Machine-learning estimates, not calculations

crystal  theory  ideal work of separation [J/m2]
P4/mmm MnIr(110) on P21212 Pd7Se4(100)  surrogate r2SCAN+rVV10  3.21